# Values estimated by a neural network for possibly hypothetical materials (not first-principles results)

* hexagonal ZrPdCo (space group P-62m): ML-DFT (r2SCAN) resistivity ρ at 300 K 63 μΩ·cm
* hexagonal Ce2Ir9B6 (space group P6/mmm): ML-DFT (r2SCAN) resistivity ρ at 300 K 32 μΩ·cm
* cubic Mg3Pb (space group Fm-3m): ML-DFT (r2SCAN) resistivity ρ at 300 K 15 μΩ·cm
* orthorhombic BiCuAl4 (space group Cmcm): ML-DFT (r2SCAN) resistivity ρ at 300 K 20 μΩ·cm
* cubic Th2CAs (space group Fd-3m): ML-DFT (r2SCAN) resistivity ρ at 300 K 40 μΩ·cm
* tetragonal YNi4Ga (space group I4/mmm): ML-DFT (r2SCAN) resistivity ρ at 300 K 20 μΩ·cm
* orthorhombic Zr3PtC (space group Imma): ML-DFT (r2SCAN) resistivity ρ at 300 K 56 μΩ·cm
* cubic Zr4Nb4PdRh3 (space group F-43m): ML-DFT (r2SCAN) resistivity ρ at 300 K 93 μΩ·cm
* orthorhombic YPtGe2 (space group Cmcm): ML-DFT (PBEsol) resistivity ρ at 300 K 30 μΩ·cm
* orthorhombic Ca2AuSi3 (space group Fmmm): ML-DFT (r2SCAN) resistivity ρ at 300 K 47 μΩ·cm
* tetragonal Ca5Mg4Rh4 (space group I4/m): ML-DFT (r2SCAN) resistivity ρ at 300 K 23 μΩ·cm
* orthorhombic YP (yttrium monophosphide) (space group Pnma): ML-PBEsol with spin–orbit coupling resistivity ρ at 300 K 41 μΩ·cm
* Y3TaB7 (space group Cmcm): ML-DFT (r2SCAN) resistivity ρ at 300 K 61 μΩ·cm
* tetragonal Ho2GaNiAu4 (space group P4mm): ML-DFT (r2SCAN) resistivity ρ at 300 K 26 μΩ·cm
* Zn4In2N (space group P6/mmm): ML-DFT (r2SCAN) resistivity ρ at 300 K 19 μΩ·cm
* tetragonal Sr2AgZn7 (space group I-4m2): ML-DFT (r2SCAN) resistivity ρ at 300 K 22 μΩ·cm
* tetragonal Pt5NaSi (space group P4/mmm): ML-DFT (r2SCAN) resistivity ρ at 300 K 16 μΩ·cm
* hexagonal Ti2GeC (space group P6_3/mmc): ML-DFT (r2SCAN) resistivity ρ at 300 K 17 μΩ·cm
* tetragonal TaNb4C4 (space group I4/m): ML-DFT (r2SCAN) resistivity ρ at 300 K 32 μΩ·cm
* monoclinic Sr16VAg4Pt3 (space group C2/c): ML-DFT (r2SCAN) resistivity ρ at 300 K 82 μΩ·cm
* orthorhombic Sc6TaO12 (space group Pmm2): ML-DFT (r2SCAN) resistivity ρ at 300 K 89 μΩ·cm
* Ba6Ag3N (space group P21/c): ML-DFT (r2SCAN) resistivity ρ at 300 K 186 μΩ·cm
* Rh2ZrIr (space group I4/mmm): ML-DFT (r2SCAN) resistivity ρ at 300 K 13 μΩ·cm
* LaPtGa5 (space group P4/mmm): ML-DFT (r2SCAN) resistivity ρ at 300 K 22 μΩ·cm